Estimates, from a fitted model

For each compound: ML-estimated band gap [eV]; ML-estimated bulk modulus [gigapascals]; ML-estimated high-frequency dielectric constant
CsSrAsS4: 2.87 20.5 4.19
ZnMoBeSe4: 1.60 45.4 7.5
ordered S6Se1.5Te0.5Sn6Tl: 1.11 28.4 11.5
AlSe8Ta4: 0.19 92 12.4
Pr4FeCo3O12: 1.02 162 6.0
Re3Te7Br7: 0.93 21.1 8.3
Cd0.21Pb0.79S (Fm-3m, no. 225): 1.08 53 12.6
Al0.998Co0.002HO2: 6.98 153 2.91
CaOPPr: 1.88 82 6.7
Cs0.2K2.8Nb2CuSe12: 1.33 20.5 6.3
Na8P2Te: 1.62 25.4 5.4
Rb0.03Cs1.97O3: 2.16 23.1 2.93
K1.201Sr0.998Ce0.001P0.8O4: 6.58 59 2.70
MgAg2SiSe4: 2.50 52 5.8
CuGa0.1In0.9Se2: 1.06 57 8.1
SrYAgO3: 3.52 98 4.24